A fitted model's guesses:

crystal & space group & system & theory & remark & result \\
\hline
MgGeN₂ & I4̄2d & - & ML-HSE06 hybrid DFT & - & high-frequency dielectric constant ε∞ 4.55 \\
MgN₂O₆ & P4₂/nnm & - & ML-r2SCAN meta-GGA & without LO-TO splitting & top zone-centre optical mode 1575 cm-1 \\
La₂AlGa₂N₅ (111) surface & Cmcm & from the bulk band edges & ML-HSE06 hybrid DFT & - & IP 4.06 eV \\
β-Ga2O3/β-AlGaO3 on β-Al0.75Ga1.25O3(001) & - & - & an ML model of a dielectric-dependent hybrid+SOC & this method failed a lab check & CBO (β-AlGaO₃ relative to β-Ga₂O₃) 0.97 eV \\
YVO₄ & P6₃/mmc & - & ML-PBE0 & - & formation energy from the elements -3.10 eV per atom \\
Mg2Sr2Rh2TaNbO12 & Pmmm & - & ML-HSE06 hybrid DFT & - & formation energy from the elements -2.45 eV per atom \\
cubic TaC(100)/cubic CaO(100), coincidence cell 2 & - & - & ML-r2SCAN+rVV10 with HSE06 band edges & this method failed a lab check & n-SBH 2.17 eV \\
Sc₈Rh₂Al (110) surface & Imm2 & - & ML-r2SCAN meta-GGA & - & energy of nitrogen adsorption with the regularized-restored SCAN (r²SCAN) functional -3.21 eV \\
ordered Ba₀.₅Ca₀.₅F₂ & Cmc2₁ & - & ML-r2SCAN+rVV10 & without LO-TO splitting & top zone-centre optical mode 453 cm-1 \\
Ga₂Te₃ & Pbcn & vacancy-mediated tellurium self-diffusion, ion charge: -2, path: the easiest & ML-r2SCAN on a learned potential's paths & - & migration barrier 0.95 eV \\
Sr₂LaNbN₄ & P4̄2₁c & - & ML-HSE06 hybrid DFT & - & estimated band-gap energy 2.71 eV \\
Pt₃Sn(111) deposited on Sr₂TiO₄(001) (K2NiF4 structure) & - & - & ML-r2SCAN+rVV10 & this method failed a lab check & W_sep 1.12 J/m^2 \\
orthorhombic Fe₃C(010)/rhombohedral RbDyS₂(0001) & - & - & ML-r2SCAN+rVV10 with HSE06 band edges & this method failed a lab check; 4f levels left out & n-SBH 2.89 eV \\
CdIn₄P₄S & R3m & S(Cd) & ML-r2SCAN+rVV10 with HSE06 band edges & further charges may be stable & ε(0/+) − Ev 0.40 eV \\
germanium-arsenic-selenium glass (3 at.% Ge, 17 at.% As and 80 at.% Se) & - & - & ML-r2SCAN+D3 & a learned potential made the glass & estimated band gap excluding tail states 1.63 eV \\
InAl2Ge2 & P-3m1 & - & ML-r2SCAN meta-GGA & - & bulk elastic modulus 61 GPa \\